TcOs/amorphous Al2O3 by ML-r2SCAN (remark: a learned potential made the glass) → work of separation W_sep without relaxation 2.0 J/m^2
ruthenium in iridium at 450 K by ML-r2SCAN → ΔG_seg (bulk → GB) -0.1 eV
Fr5Li5Hg5Se6S4 (Cmc21) by ML-r2SCAN+rVV10 → m_h 2.0 mₑ
Rh, isolated In solute atom by ML-r2SCAN → solution energy referenced to the solute's elemental chemical potential -0.4 eV
Ge2O2SeS (No. 1) by ML-r2SCAN+rVV10 → estimated energy gap 2.6 eV
BaMn2AgSr (No. 107) by ML-r2SCAN → G-modulus 14 GPa
Ag3AsS4(010) (Pmn21)/CoAsS(010) (Pca21) by ML-r2SCAN+rVV10 with HSE06 band edges → valence band lineup (Ag3AsS4 measured from CoAsS) -0.1 eV
Ti(SO3)2 (No. 14), vacant O site (VO) by ML-HSE06 (remark: further charges may be stable) → acceptor level (1-/0) above E_v 3.0 eV